Estimates, from a fitted model

Each compound, then its ML-estimated elastic constant C11 [GPa]
Ba6Nb8NiO27 207
Pm-3m Al0.8Co6.32S0.22W0.66 254
PbMg0.1Nb0.9O3 165
Im-3m Ti0.25Mo0.75 371
Rb12CePd4 12.6
Fm-3m K0.4Cs0.6Br 32.4
CPd2 217